Properties predicted by machine learning (not calculations)

We ran ML-HSE06 + spin-orbit coupling on the Ga0.375Al0.625As–GaSb0.5As0.5 heterointerface on GaAs0.5Sb0.5(001) (remark: this method failed a lab check) and found that its band offset VBM(Al0.625Ga0.375As) − VBM(GaAs0.5Sb0.5) is -0.59 eV. We ran ML-HSE06 + spin-orbit coupling on the Ga0.1875In0.8125As–Zn0.9375Hg0.0625Te heterointerface on InAs(001) (remark: this method failed a lab check) and found that its band offset VBM(In0.8125Ga0.1875As) − VBM(Hg0.0625Zn0.9375Te) is 0.08 eV. When the GaSb0.625As0.375–Al0.5In0.5P heterointerface on GaAs(001) is calculated with ML-HSE06 + spin-orbit coupling (remark: this method failed a lab check), the band offset VBM(GaAs0.375Sb0.625) − VBM(In0.5Al0.5P) is 1.56 eV. We ran ML-HSE06 + spin-orbit coupling on the Al0.375In0.625As–In0.5625Al0.3125Ga0.125P heterointerface on InP(001) (remark: this method failed a lab check) and found that its band offset VBM(In0.625Al0.375As) − VBM(In0.5625Al0.3125Ga0.125P) is 0.29 eV. When the Ge–Ge0.0625Si0.9375 heterointerface on Al0.5Ga0.5As(001) is calculated with ML-HSE06 + spin-orbit coupling (remark: this method failed a lab check), the band offset VBM(Ge) − VBM(Si0.9375Ge0.0625) is 0.57 eV. When the ZnSe–ZnTe0.625S0.375 heterointerface on GaAs(001) is calculated with ML-HSE06 + spin-orbit coupling (remark: this method failed a lab check), the band offset VBM(ZnSe) − VBM(ZnS0.375Te0.625) is -0.80 eV. We ran ML-HSE06 + spin-orbit coupling on the Cd0.625Zn0.375Se–Ga0.1875In0.8125P heterointerface on InAs(001) (remark: this method failed a lab check) and found that its band offset VBM(Zn0.375Cd0.625Se) − VBM(In0.8125Ga0.1875P) is -0.48 eV. We ran ML-HSE06 + spin-orbit coupling on ZnO/In0.1875Al0.25Ga0.5625N on GaN(10−10) (remark: this method failed a lab check) and found that its band offset VBM(ZnO) − VBM(In0.1875Al0.25Ga0.5625N) is 0.07 eV.